ML-r2SCAN with HSE06's shift gives amorphous Ti0.75Nb0.18Si0.07O2.09 (remark: a learned potential made the glass; this method failed a lab check) a predicted Tauc gap of 4.07 eV.
ML-r2SCAN with HSE06's shift predicts that amorphous BiSnZnOxNy (Bi:Sn:Zn = 88:8:4, O:N = 34:66) (remark: a learned potential made the glass; this method failed a lab check) has a predicted Tauc gap of 1.75 eV.
ML-r2SCAN with HSE06's shift predicts that amorphous Ca65B35 oxynitride with 48% N (remark: a learned potential made the glass; this method failed a lab check) has a predicted Tauc gap of 3.87 eV.
ML-r2SCAN with HSE06's shift gives amorphous Nb0.66Si0.19Ti0.1Ba0.05O2.28 (remark: a learned potential made the glass; this method failed a lab check) a predicted Tauc gap of 4.26 eV.